# Machine-learning estimates for real and hypothetical materials (not first-principles results)

ML-r2SCAN+rVV10 run on K3NbO2S2 in No. 42 finished: E_form = -1.97 eV atom⁻¹
ML-r²SCAN run on Sr2Ca2Cu12Si3Ge3 in P-1 finished: E_form = -0.28 eV atom⁻¹
ML-optB86b-vdW run on SrCu2Te2 in No. 74 finished: E_form = -0.65 eV atom⁻¹
ML-HSE06+D3 run on NaCd2GaTe4 in No. 121 finished: E_form = -0.56 eV atom⁻¹